Machine-learning estimates, not calculations

Cu(111) deposited on LuRh$_{2}$(100) was studied in ML-r2SCAN+rVV10, where its work of separation equals 3.3 J/m².
Ti$_{3}$O(10$\bar{1}$0) deposited on Mo$_{2}$C(010) was studied in ML-r2SCAN+rVV10, where its work of separation equals 6 J/m².